{"compound": "Al6Ni16Si7", "space_group": "Pc, #7", "method": "ML-r2SCAN", "remark": "without LO-TO splitting", "highest optical phonon frequency at Γ [1/cm]": 458}
{"compound": "ZrRhO2(10-14)", "space_group": "R-3m, #166", "method": "ML-RPBE", "Cl adsorption energy (RPBE) [eV]": -1.35}
{"compound": "BaPd(010)/Ti8Se3(001) stack, coincidence cell 3", "method": "ML-r2SCAN+rVV10", "remark": "this method failed a lab check", "work of separation W_sep [J/m^2]": 1.38}
{"compound": "TiSiOF6", "space_group": "Cmmm, #65", "method": "ML-r2SCAN+rVV10 and HSE06", "static εr": 7.1}
{"compound": "LaAgPd2Ge2", "space_group": "P-3m1", "system": "(10-12) surface", "method": "ML-r2SCAN", "surface energy γ [J/m^2]": 1.00}
{"compound": "FePt(001)/YN(100) stack", "method": "ML-r2SCAN+rVV10", "remark": "this method failed a lab check", "work of separation W_sep [J/m^2]": 2.14}
{"compound": "Ti2OBi2", "space_group": "P-3m1, #164", "method": "ML-r2SCAN", "E_form [eV atom⁻¹]": -1.06}
{"compound": "PtSi on GaSb(001)", "method": "ML-r2SCAN", "interface energy per unit area [J/m^2]": 0.48}
{"compound": "PdAu2Zn5", "space_group": "I4/mmm", "system": "(100) surface", "method": "ML-PBEsol", "WF [eV]": 4.48}
{"compound": "Zr3TaOs3Si2", "space_group": "P-62m, #189", "method": "ML-r2SCAN", "bulk modulus K [GPa]": 224}
{"compound": "Li3AlSe3", "space_group": "Pnma, #62", "system": "Li vacancy defect (Vac(Li))", "method": "ML-HSE06", "remark": "further charges may be stable", "(0/-) CTL above the VBM [eV]": 0.72}
{"compound": "Li2O(111)/RbHoSe2(10-14)", "method": "ML-r2SCAN+rVV10 with HSE06 band edges", "remark": "4f levels left out", "valence-band offset (Li2O minus RbHoSe2) [eV]": -1.27}